The following values are all machine-learning estimates of the named functional's results, rather than calculations or measurements. Some random noise has been added.

With exchange and correlation described by estimated r2SCAN, the interface segregation energy (referenced to the dopant inside the semiconductor, negative if the best interface site attracts it) for substitutional N at an interface site in the HfZn2/Si(110) stack (remark: an idealized interface) is -2.8 eV.
If estimated r2SCAN is used for N on the Si sublattice placed at the Hf2Ga3-on-Si(110) interface (remark: an idealized interface), the resulting interface segregation energy is about -3.4 eV.
According to estimated r2SCAN, the minimum segregation energy (interface minus semiconductor interior, at the most favourable site) for interstitial Fe at the interface of Re on Si(110) (remark: an idealized interface) equals -2.1 eV.
Estimated r2SCAN puts the dopant segregation energy for a single Pt interstitial placed at the Ti (hcp)-on-Si(110) interface (remark: an idealized interface) at -3.4 eV.
